Estimates for ideal, clean interfaces

Calculations on V3B2(201) (P4/mbm)/Ni3S2(01-12) (R32) with surrogate r2SCAN+rVV10 yield a work of separation of 4.37 J/m².